Approximate values from a learned model (not simulated directly).

ML-r²SCAN run on CaP2O6 (calcium metaphosphate) (space group C2/c) finished: distance to the next conduction band = 1.26 eV
ML-r2SCAN+rVV10 run on C10H10AgN3O5 (space group P-1) finished: distance to the next conduction band = 0.11 eV
ML-r2SCAN+rVV10 run on AsOPRa4 (space group Cmcm) finished: distance to the next conduction band = 0.60 eV
ML-r²SCAN run on AuNaO8S2 (space group P21/c) finished: distance to the next conduction band = 0.03 eV